Every entry in this file is a machine-learned estimate of what the listed functional would return, not a calculated or measured result. Some random noise has been added.

For the W (110)/α-cristobalite-structured SiO₂ (101) boundary decorated with S at a coverage of 0.36 ML (remark: not checked against measurements), ML-estimated r²SCAN gives the work of separation (relaxed, with the impurity staying on whichever surface gives the lower energy) as about 0.30 J/m2.
For reference, the ML-estimated r²SCAN+rVV10 relaxed film-substrate work of separation for an interface holding 4.4 atoms of O per square nanometre between Sr (111) and Al-terminated V₂AlC (0001) (remark: this method has passed no lab check, and failed one on pairs that react) is 0.89 J/m2.
Using ML-estimated r²SCAN, we find that the work of separation after relaxation for Pt (001) on ZrSiO₄ (100) with 1.9e14 atoms/cm² of Cl trapped beneath the film (remark: not checked against measurements) is 0.2 J/m2.
Property: interfacial work of separation (both surfaces relaxed, impurity retained by the one that binds it more strongly); system: Ga (010)/rutile-structured TiO₂ (110) with 3.5 Si atoms per square nanometre between film and substrate (remark: not checked against measurements); ML-estimated r²SCAN value: about 1.0 J/m2.
ML-estimated r²SCAN relaxed work of adhesion for W (110) on LaOBr (001) with Ti at a coverage of 0.75 ML between them (remark: not checked against measurements): 0.71 J/m2.
For the relaxed work of separation (impurity left on the energetically preferred surface) for Cu (111) on AlF₃ (011̄2) with S at a coverage of 0.23 ML where the two meet (remark: not checked against measurements), the ML-estimated r²SCAN value is about 0.6 J/m2.
